# Output of a DFT surrogate for materials that may not exist

- TlYNbO2 [I4/mmm]: ML-r2SCAN meta-GGA plasma frequency 4.30 eV
- Nb4Si5Ge5Mo8 [R-3m]: ML-r2SCAN meta-GGA plasma frequency 2.85 eV
- Mg4NiCo3 [P21/m]: ML-r2SCAN meta-GGA plasma frequency 3.61 eV
- Ti5InGa2 [I4/mcm]: ML-r2SCAN meta-GGA plasma frequency 1.91 eV